Machine-learning estimates, not calculations

crystal	functional	remark	work of separation [J/m²]
fcc Pt(100) grown on orthorhombic LiC(011)	estimated r2SCAN+rVV10	this method failed a lab check: work of separation	2.4